Machine-learning estimates, not calculations

At the ML-estimated r²SCAN+rVV10 level, P-31m Ta2N(10-10) on R-3m B(01-12) (remark: this method failed a lab check: work of separation) shows an ideal work of separation of 4.73 J/m^2.

At the ML-estimated r²SCAN+rVV10 level, a film of LuIr₂ (110) on CoSi (110) shows an ideal work of separation of 4.42 J/m^2.

At the ML-estimated r²SCAN+rVV10 level, a film of SiTe₂ (101̄0) on Nb₂O₅ (111) (remark: this method failed a lab check: work of separation) shows an ideal work of separation of 0.3 J/m^2.

At the ML-estimated r²SCAN+rVV10 level, a film of SiC₂N₄ (110) on CuRhO₂ (101̄4) shows an ideal work of separation of 0.81 J/m^2.

According to ML-estimated r²SCAN+rVV10, the interface between Ti (0001) and WO₂ (111) (remark: this method has passed no lab check, and failed one on pairs that react) has an ideal work of separation of 4.1 J/m^2.

At the ML-estimated r²SCAN+rVV10 level, a film of Cd₂GeAs₄ (100) on Ba₂PbO₄ (112) shows an ideal work of separation of 1.35 J/m^2.

According to ML-estimated r²SCAN+rVV10, Fm-3m Pt(100) on P-4m2 AlGaAs2(001) [zincblende (100)] (remark: this method failed a lab check: work of separation) has an ideal work of separation of 2.64 J/m^2.

According to ML-estimated r²SCAN+rVV10, a film of Cu₂O (110) on tetragonal GeO₂ (110) has an ideal work of separation of 1.03 J/m^2.

At the ML-estimated r²SCAN+rVV10 level, a film of Zr₂Ni (101) on NiSi₃P₄ (100) (remark: this method failed a lab check: work of separation) shows an ideal work of separation of 3.83 J/m^2.

According to ML-estimated r²SCAN+rVV10, a film of RuO₂ (110) on WSi₂ (001) has an ideal work of separation of 3.56 J/m^2.

According to ML-estimated r²SCAN+rVV10, a film of AuZn (111) on Cu₃Au (110) has an ideal work of separation of 2.84 J/m^2.

At the ML-estimated r²SCAN+rVV10 level, a film of VIr₃ (110) on LaPd₃ (100) shows an ideal work of separation of 4.27 J/m^2.

According to ML-estimated r²SCAN+rVV10, Pm-3m ScPt3(100) on Pm-3n V3Si(110) has an ideal work of separation of 4.99 J/m^2.

According to ML-estimated r²SCAN+rVV10, Pm-3m SrTl(111) on Pm-3m RbAu(110) (remark: this method failed a lab check: work of separation) has an ideal work of separation of 0.84 J/m^2.

At the ML-estimated r²SCAN+rVV10 level, a film of Hf₃Te₂ (001) on RuAl (111) shows an ideal work of separation of 1.95 J/m^2.

According to ML-estimated r²SCAN+rVV10, a film of SrCaGe (001) on ZnSnF₆ (011̄2) has an ideal work of separation of 1.88 J/m^2.

According to ML-estimated r²SCAN+rVV10, a film of Ti₃AlN (100) on InSe (0001) [P6₃/mmc] (remark: this method failed a lab check: work of separation) has an ideal work of separation of 1.33 J/m^2.

At the ML-estimated r²SCAN+rVV10 level, the interface between Sn (100) and Ti-terminated Ti₂SC (0001) (remark: this method has passed no lab check, and failed one on pairs that react) shows an ideal work of separation of 3.47 J/m^2.

At the ML-estimated r²SCAN+rVV10 level, a film of ZnTe (110) on KPrO₂ (101̄4) shows an ideal work of separation of 0.44 J/m^2.

According to ML-estimated r²SCAN+rVV10, P3121 Se(10-10) on Pmc21 AlGaN2(100) [wurtzite (11-20)] has an ideal work of separation of 0.69 J/m^2.

At the ML-estimated r²SCAN+rVV10 level, P63/mmc BN(0001) on P-3m1 La2O3(0001) shows an ideal work of separation of 0.43 J/m^2.

According to ML-estimated r²SCAN+rVV10, a film of tetragonal HfO₂ (100) on Bi₄Si₃O₁₂ (110) has an ideal work of separation of 1.41 J/m^2.

According to ML-estimated r²SCAN+rVV10, a film of NbIr₃ (100) on LaMg₂ (100) has an ideal work of separation of 3.97 J/m^2.

According to ML-estimated r²SCAN+rVV10, a film of FeNi₃ (111) on Mg (0001) has an ideal work of separation of 2.8 J/m^2.